A fitted model's guesses for possibly hypothetical materials (not simulated directly)

ML-r2SCAN+rVV10 run on YPt₂ (111)/ZnSnF₆ (011̄2) junction (remark: this method failed a lab check) finished: work per unit area to separate the interface into two free surfaces = 3.8 J m-2
ML-r2SCAN+rVV10 run on Ni (100)/PbCl₂ (100) junction (remark: this method failed a lab check) finished: work per unit area to separate the interface into two free surfaces = 1.2 J m-2
ML-r2SCAN+rVV10 run on Ni₃Se₂ (101̄1)/cubic La₂O₃ (110) junction (remark: this method failed a lab check) finished: work per unit area to separate the interface into two free surfaces = 0.9 J m-2
ML-r2SCAN+rVV10 run on Pnma PtSi(100) on Fddd TiSi2(001) (remark: this method failed a lab check) finished: work per unit area to separate the interface into two free surfaces = 3.3 J m-2
ML-r2SCAN+rVV10 run on Pd₃S (111)/SrZrN₂ (101̄4) junction (remark: this method failed a lab check) finished: work per unit area to separate the interface into two free surfaces = 1.8 J m-2
ML-r2SCAN+rVV10 run on WSi₂ (001)/FeSi (110) junction (remark: this method failed a lab check) finished: work per unit area to separate the interface into two free surfaces = 4.0 J m-2
ML-r2SCAN+rVV10 run on CaMg₂Bi₂ (0001)/BaHBr (001) junction (remark: this method failed a lab check) finished: work per unit area to separate the interface into two free surfaces = 0.4 J m-2
ML-r2SCAN+rVV10 run on PdHg (111)/IrO₂ (110) junction (remark: this method failed a lab check) finished: work per unit area to separate the interface into two free surfaces = 1.8 J m-2
ML-r2SCAN+rVV10 run on P63/mmc Cd(0001) on Fm-3m SrTe(100), fit 2 (remark: this method failed a lab check) finished: work per unit area to separate the interface into two free surfaces = 0.5 J m-2
ML-r2SCAN+rVV10 run on Rh₂O₃ (100)/SnO₂ (100) junction (remark: this method failed a lab check) finished: work per unit area to separate the interface into two free surfaces = 1.5 J m-2
ML-r2SCAN+rVV10 run on MnSb (101̄0)/MnGa (001) junction (remark: this method failed a lab check) finished: work per unit area to separate the interface into two free surfaces = 2.2 J m-2
ML-r2SCAN+rVV10 run on Tm (101̄0)/ZnSnF₆ (011̄2) junction (remark: this method failed a lab check) finished: work per unit area to separate the interface into two free surfaces = 5.9 J m-2